crystal	space group	system	functional	remark	result
Ca2Ge3O8	#12	nitrogen at the oxygen position	ML-r2SCAN with HSE06 band edges	further charges may be stable	transition level above valence band (0/-1) 2.1 eV
Ba3Ta2O2(PO4)4(001) slab	#2	from the bulk band edges	ML-HSE06	-	ionization energy 7.8 eV
La5SiN6	#12	neutral vacant nitrogen site, at the N-rich extreme	ML-r²SCAN	-	formation energy 2.4 eV
CdZnSi2P4	I-4	In on Si's site	an ML model of the study of a defect (r2SCAN, against HSE06's band edges)	further charges may be stable	defect's formation energy in mid-gap, under the growth that favours it 0.5 eV